* amorphous Al0.9Sc0.1O1.5/gallium arsenide: ML-r2SCAN with hybrid band edges (remark: a learned potential made the glass; this method failed a lab check) conduction-band offset ΔE_c (Al0.9Sc0.1O1.5 relative to GaAs) 2.31 eV
* amorphous Ti0.1Hf0.9O2/gallium nitride: ML-r2SCAN with hybrid band edges (remark: a learned potential made the glass; this method failed a lab check) conduction-band offset ΔE_c (Hf0.9Ti0.1O2 relative to GaN) 1.55 eV
* amorphous Ti0.9Zr0.1O1.71N0.19/indium phosphide: ML-r2SCAN with hybrid band edges (remark: a learned potential made the glass; this method failed a lab check) conduction-band offset ΔE_c (Ti0.9Zr0.1O1.71N0.19 relative to InP) 1.09 eV
* amorphous Al2Ca2O5/tungsten diselenide monolayer: ML-r2SCAN with hybrid band edges (remark: a learned potential made the glass; this method failed a lab check) conduction-band offset ΔE_c (Al2Ca2O5 relative to WSe2) 2.56 eV
* amorphous Sn0.7Nb0.3O2.15/4H-SiC: ML-r2SCAN with hybrid band edges (remark: a learned potential made the glass; this method failed a lab check) conduction-band offset ΔE_c (Sn0.7Nb0.3O2.15 relative to 4H-SiC) -1.08 eV
* amorphous barium oxide/tungsten diselenide monolayer: ML-r2SCAN with hybrid band edges (remark: a learned potential made the glass; this method failed a lab check) conduction-band offset ΔE_c (BaO relative to WSe2) 2.11 eV
* amorphous Ge0.8Sr0.2O1.8/molybdenum disulfide monolayer: ML-r2SCAN with hybrid band edges (remark: a learned potential made the glass; this method failed a lab check) conduction-band offset ΔE_c (Ge0.8Sr0.2O1.8 relative to MoS2) 1.19 eV
* amorphous B0.6Ta0.4O1.9/InAlAs2: ML-r2SCAN with hybrid band edges (remark: a learned potential made the glass; this method failed a lab check) conduction-band offset ΔE_c (B0.6Ta0.4O1.9 relative to InAlAs2) 1.31 eV